| Crystal | Space group | System | Method | Surface energy σ [J/m^2] |
|---|---|---|---|---|
| YMnSiO5(10-1) surface | Pc | - | ML-r2SCAN | 1.1 |
| Li2SrOs2O7(101) surface | I4/mmm | - | ML-r2SCAN | 1.1 |
| LuPdPtSi2 | P4/nmm | (201) surface | ML-r2SCAN | 1.5 |
| K3AgTe | Cmcm | (101) surface | ML-r2SCAN | 0.2 |
| CaMn6P4(20-21) surface | P-6m2 | - | ML-PBEsol | 2.0 |
| Zr2MoCN2(100) surface | I4/mmm | - | ML-r2SCAN | 1.4 |
| Rh2InSb | P21/c | (010) surface | ML-r2SCAN | 1.2 |
| Zr3BiO(130) surface | Cmcm | - | ML-r2SCAN | 0.9 |
| ZrSb(10-10) surface | P6_3/mmc | - | ML-r2SCAN | 1.0 |
| TlBiTe2(0001) surface | R-3m | - | ML-r2SCAN+rVV10 | 0.3 |
| NiAs | P63/mmc | (0001) surface | ML-r2SCAN | 1.2 |
| Cs3RbTl4B8Cl32(10-10) surface | P-3 | - | ML-r2SCAN+rVV10 | 0.1 |
| BiCd2FeO6(010) surface | P2_1/c | - | ML-r2SCAN+rVV10 | 1.2 |
| ScMgHf14C8N8(010) surface | Pm | - | ML-r2SCAN | 1.7 |
| Zn(OH)Cl | P63mc | (11-20) surface | ML-r2SCAN+rVV10 | 0.5 |
| RuC(0001) surface | P-6m2 | - | ML-r2SCAN | 3.1 |